Estimated by a model fitted to DFT

We ran ML-r2SCAN+rVV10 on R-3m YOF(0001) on I41/a CaWO4(112) and found that its interfacial work of separation is 0.85 J/m².
When pyrite CoS2(100) on top of cubic ZnAl2O4(100) is calculated with ML-r2SCAN+rVV10 (remark: this method failed a lab check: work of separation), the interfacial work of separation is 1.52 J/m².
We ran ML-r2SCAN+rVV10 on P21/c La2Si2O7(011) on R3m MoS2(0001) and found that its interfacial work of separation is 0.32 J/m².
We ran ML-r2SCAN+rVV10 on tetragonal TaP(001) on top of tetragonal InGaAs2(001) [zincblende (100)] (remark: this method failed a lab check: work of separation) and found that its interfacial work of separation is 3.08 J/m².
We ran ML-r2SCAN+rVV10 on hexagonal AlB2(10-12) on top of orthorhombic BaGeO3(001) (remark: this method failed a lab check: work of separation) and found that its interfacial work of separation is 1.1 J/m².
We ran ML-r2SCAN+rVV10 on rhombohedral IrF3(10-11) on top of rhombohedral MgCN2(01-12) and found that its interfacial work of separation is 0.97 J/m².
We ran ML-r2SCAN+rVV10 on hexagonal NiSb(10-11) on top of orthorhombic Ca3SiO(110) (remark: this method failed a lab check: work of separation) and found that its interfacial work of separation is 1.78 J/m².
We ran ML-r2SCAN+rVV10 on C15 PrMg2(100) on top of cubic InP(110) (remark: this method failed a lab check: work of separation) and found that its interfacial work of separation is 2.09 J/m².
When orthorhombic RuB2(001) on top of hexagonal Ru(0001) is calculated with ML-r2SCAN+rVV10, the interfacial work of separation is 3.93 J/m².
When cubic LaPb3(111) on top of cubic V3Sn(111) is calculated with ML-r2SCAN+rVV10, the interfacial work of separation is 2.39 J/m².
We ran ML-r2SCAN+rVV10 on I4/mmm Rb2HgO2(001) on P-4m2 InGaAs2(001) [zincblende (100)] and found that its interfacial work of separation is 0.64 J/m².
We ran ML-r2SCAN+rVV10 on cubic Ta3Al2C(110) on top of cubic CoGa(110) and found that its interfacial work of separation is 3.68 J/m².
We ran ML-r2SCAN+rVV10 on P63mc GaN(0001)A on Fm-3m Rb2S(111) and found that its interfacial work of separation is 0.54 J/m².
When hexagonal Zr5Si3(0001) on top of orthorhombic BiF3(101) is calculated with ML-r2SCAN+rVV10 (remark: this method failed a lab check: work of separation), the interfacial work of separation is 3.11 J/m².
When Cmcm YSi(010) on Pnma SnS(100) is calculated with ML-r2SCAN+rVV10 (remark: this method failed a lab check: work of separation), the interfacial work of separation is 1.31 J/m².
When tetragonal SrWO4(001) on top of trigonal BaSb2O6(10-12) is calculated with ML-r2SCAN+rVV10, the interfacial work of separation is 1.04 J/m².